1. Nb₀.₂₃Ge₀.₃₁Se₀.₄₆ glass: ML-r²SCAN+rVV10 (remark: a learned potential made the glass) modulus of elasticity in tension 44 GPa